ML-r²SCAN predicts that trigonal BiAg2Mg (P-31m) has an intrinsic resistivity at 300 K of 20 μΩ cm.
ML-r²SCAN gives La5Zn8 (I-43m) an intrinsic resistivity at 300 K of 179 μΩ cm.
ML-PBEsol + spin-orbit coupling predicts that rhombohedral Pt4Co (R-3m) has an intrinsic resistivity at 300 K of 9 μΩ cm.
ML-r²SCAN gives rhombohedral ZrCr4P3 (R-3m) an intrinsic resistivity at 300 K of 80 μΩ cm.
ML-r²SCAN predicts that Zr5AlSn3 (P63/mcm) has an intrinsic resistivity at 300 K of 70 μΩ cm.
ML-r²SCAN gives cubic AlCuNa2 (F-43m) an intrinsic resistivity at 300 K of 12 μΩ cm.
ML-r²SCAN gives Nd2Pt5Cd5 (C2/m) an intrinsic resistivity at 300 K of 24 μΩ cm.
ML-GGA-PBEsol predicts that BiRhRuO6 (Pm) has an intrinsic resistivity at 300 K of 96 μΩ cm.